Surrogate-model predictions

| Compound | Theory | Interface separation energy [J/m^2] |
|---|---|---|
| P213 RuSi(110) on Fddd Ag2SeO4(111) | ML-r2SCAN+rVV10 | 1.6 |
| orthorhombic Pd3S (111)/hexagonal ZrTe (10-11) junction | ML-r2SCAN+rVV10 | 3.02 |